Properties predicted by machine learning for possibly hypothetical materials (not first-principles results).

Li2MgF4 (R-3m); ML-r2SCAN; shear modulus: 28.8 GPa
a-(Al₂O₃)₀.₇₄(Y₂O₃)₀.₂₂(Ta₂O₅)₀.₀₄; ML-r2SCAN (remark: a learned potential made the glass); static dielectric constant: 11.2
(101̄) NiTeO₄ surface (P2₁/m), from the bulk band edges; ML-HSE06; ionization potential: 8.59 eV
TiN (001)/Cu₂O (111) (cuprite type) stack; ML-r2SCAN+rVV10 with HSE06 band edges; electron barrier: 0.61 eV
ZrGe2O6 (P-31m); ML-r2SCAN+U; electronic permittivity: 4.28
ordered Hg₀.₅Cd₀.₂₅Zn₀.₂₅S (I4̄2m), Ga-for-Zn substitution; ML-HSE06 (remark: further charges may be stable); transition level above valence band (+1/0): 1.36 eV
MgSb₂Se₄ (Pnma), Se on the Mg site; ML-r2SCAN+rVV10 with HSE06 band edges (remark: further charges may be stable); transition level above valence band (0/-1): 0.89 eV
(111̄) Mn₃SbTe₂ surface (Cm); ML-RPBE; adsorption energy of C by RPBE: 3.91 eV
ThCo₂Sn₂ (P4/nmm); ML-r2SCAN; plasma frequency: 2.54 eV
a-Ti₀.₆Ga₀.₄O₁.₁N₀.₄₇ deposited on 4H-SiC; ML-r2SCAN with hybrid band edges (remark: a learned potential made the glass; this method failed a lab check); electron barrier: -0.54 eV
CdCu₃Se₄ (P4̄3m), migration of the Cu vacancy, ion charge: 2, path: the easiest; ML-HSE06 on a learned potential's paths; migration barrier: 0.75 eV
C₆H₁₆F₆N₂OGe (P1̄); ML-HSE06; estimated band gap: 7.36 eV
CuSeO4·H2O (P-1), Se on Cu's site; ML-HSE06 (remark: further charges may be stable); transition level above valence band (+1/0): 2.37 eV
film of SrCl₂ (111) on InGaO₃ (0001); ML-r2SCAN+rVV10 (remark: this method failed a lab check); work of separation: 0.55 J/m²
Y₂NiRuO₆ (R3̄); ML-r2SCAN+U; electron effective mass: 3.3 m_e
Y₂Au₃ (I4₁md); ML-r2SCAN+rVV10; estimated band gap: 0.00 eV